Surrogate-model predictions

- Fd-3m YIr2(111) on P4/nmm BiOCl(001): ML-predicted r²SCAN+rVV10 (remark: this method failed a lab check: work of separation) interfacial work of separation 1.3 J m⁻²
- P21/c As2Se3(010) on F-43m ScPtSb(110): ML-predicted r²SCAN+rVV10 interfacial work of separation 0.9 J m⁻²
- Tc (10$\bar{1}$1) grown on YTaO$_{4}$ (001): ML-predicted r²SCAN+rVV10 (remark: this method failed a lab check: work of separation) interfacial work of separation 1.9 J m⁻²
- IrSi (011) grown on RbHoSe$_{2}$ (0001): ML-predicted r²SCAN+rVV10 (remark: this method failed a lab check: work of separation) interfacial work of separation 0.3 J m⁻²
- HoHg (110) grown on Pd$_{7}$Se$_{4}$ (010): ML-predicted r²SCAN+rVV10 interfacial work of separation 3.2 J m⁻²
- Tc (0001) grown on SnSe (100) [Pnma]: ML-predicted r²SCAN+rVV10 (remark: this method failed a lab check: work of separation) interfacial work of separation 1.9 J m⁻²
- MgCl$_{2}$ (0001) grown on Ac$_{2}$O$_{3}$ (01$\bar{1}$1): ML-predicted r²SCAN+rVV10 interfacial work of separation 0.5 J m⁻²
- Ni (111) on top of MgSiN$_{2}$ (100): ML-predicted r²SCAN+rVV10 (remark: this method failed its lab check) interfacial work of separation 2.4 J m⁻²
- Cu (110) grown on RbErO$_{2}$ (0001): ML-predicted r²SCAN+rVV10 (remark: this method failed a lab check: work of separation) interfacial work of separation 0.4 J m⁻²
- P212121 As2O5(100) on R-3m CuGaO2(01-12): ML-predicted r²SCAN+rVV10 interfacial work of separation 1.4 J m⁻²
- Rh (100) grown on tetragonal ZrO$_{2}$ (101): ML-predicted r²SCAN+rVV10 (remark: this method failed a lab check: work of separation) interfacial work of separation 1.6 J m⁻²
- Pm-3m ScRh3(110) on Fm-3m K2O(110): ML-predicted r²SCAN+rVV10 (remark: this method failed a lab check: work of separation) interfacial work of separation 1.3 J m⁻²
- NdRhO$_{3}$ (100) grown on SrZn$_{2}$P$_{2}$ (10$\bar{1}$1): ML-predicted r²SCAN+rVV10 interfacial work of separation 1.5 J m⁻²
- LiTl (110) grown on PtS (101): ML-predicted r²SCAN+rVV10 (remark: this method failed a lab check: work of separation) interfacial work of separation 1.9 J m⁻²
- TiAl (001) grown on ZrMo$_{2}$ (111): ML-predicted r²SCAN+rVV10 interfacial work of separation 5.3 J m⁻²
- TiO$_{2}$ (100) [P4$_{2}$/mnm] grown on NdOBr (001): ML-predicted r²SCAN+rVV10 interfacial work of separation 0.2 J m⁻²
- GeSb$_{2}$Te$_{4}$ (0001) grown on KPrS$_{2}$ (0001): ML-predicted r²SCAN+rVV10 interfacial work of separation 0.3 J m⁻²
- LuIr$_{2}$ (100) grown on HgIn (11$\bar{2}$0): ML-predicted r²SCAN+rVV10 interfacial work of separation 2.7 J m⁻²
- Pm-3m LuMg(110) on Fm-3m TaC(100): ML-predicted r²SCAN+rVV10 interfacial work of separation 2.8 J m⁻²
- Cmme Pb2OClF(010) on C2/c Ba2ZnO3(001): ML-predicted r²SCAN+rVV10 interfacial work of separation 0.7 J m⁻²
- CuSe$_{2}$ (010) grown on BaZrO$_{3}$ (110): ML-predicted r²SCAN+rVV10 (remark: this method failed a lab check: work of separation) interfacial work of separation 0.5 J m⁻²
- Nb (100) grown on Zr$_{2}$Ni (211): ML-predicted r²SCAN+rVV10 interfacial work of separation 3.8 J m⁻²
- Fm-3m Pd(111) on P-62m CaAgP(10-10): ML-predicted r²SCAN+rVV10 (remark: this method failed a lab check: work of separation) interfacial work of separation 2.9 J m⁻²
- Fd-3m LaMg2(110) on P-62m TaN(11-20): ML-predicted r²SCAN+rVV10 interfacial work of separation 3 J m⁻²